GaIn3As4 [#215], Si_As / ML-r2SCAN+rVV10 with HSE06 band edges (remark: further charges may be stable) / (0/1-) level relative to the valence band maximum: 0.0 eV
P2O5 [Pnma], N on O's site / ML-DFT-HSE06 (remark: further charges may be stable) / (0/1-) level relative to the valence band maximum: 2.1 eV
BaSi(PO4)2 [C2/m], Mn on Si's site / ML-r2SCAN with HSE06 band edges (remark: further charges may be stable) / (0/1-) level relative to the valence band maximum: 3.2 eV
Ga2Ge2TeSe [#160], As_Se / ML-r2SCAN with HSE06 band edges (remark: further charges may be stable) / (0/1-) level relative to the valence band maximum: 0.0 eV
Cu2Zr2O5 [P21/c], O vacancy / ML-DD-RSH-CAM (remark: further charges may be stable) / (0/1-) level relative to the valence band maximum: 2.7 eV
HfZn2O4 [#12], Nb_Hf / ML-DFT-HSE06 (remark: further charges may be stable) / (0/1-) level relative to the valence band maximum: 4.2 eV
AlN [Fm-3m], Mg on Al's site / ML-DD-RSH-CAM (remark: further charges may be stable) / (0/1-) level relative to the valence band maximum: 0.3 eV
Cs3YP2O8 [#4], Zr_Y / ML-DD-RSH-CAM (remark: further charges may be stable) / (0/1-) level relative to the valence band maximum: 8.2 eV